Task: estimate the ML-r2SCAN+rVV10 with HSE06 band edges result for a Na dopant on a Cd site in InCd2AgS4 (I-42m) (in the growth that favours it most) (remark: further charges may be stable).
Answer: formation energy with Fermi level in mid gap 0.76 eV

Task: estimate the ML-r2SCAN with HSE06 band edges result for an Ag dopant on a Ga site in gallium sesquiselenide (Imm2) (in the growth that favours it most) (remark: further charges may be stable).
Answer: formation energy with Fermi level in mid gap 0.61 eV

Task: estimate the ML-DFT-r2SCAN result for LaPt5 on GaSb(001).
Answer: interface energy 0.07 J/m²

Task: estimate the ML-DFT-r2SCAN result for Ni7Cu6 (P-1).
Answer: bulk modulus 191 GPa